Surrogate-model predictions

Within ML-HSE06, the F_Se-V_W pair in 2H-WSe2 in P63/mmc is found to have a E_B (neutral) of 2.29 eV. Within ML-estimated HSE06, the Ge-on-La substitution as a nearest neighbour of Mn at a site normally held by La in hexagonal La2O3 (remark: shallow levels aren't counted) is found to have a 0/-2 level, VBM-referenced of 3.46 eV. Diffusing Cr interstitials, q = +2 in GaN (wurtzite) was studied in surrogate r2SCAN, where its energy barrier for diffusion (excluding formation) equals 1.36 eV. Within ML-HSE06, a nearest-neighbor pair of Fe substituting for Ge and F replacing an O atom in quartz-type GeO2 is found to have a complex binding energy, F_O(+1) + Fe_Ge(-1) → F_O–Fe_Ge(0) of 1.58 eV.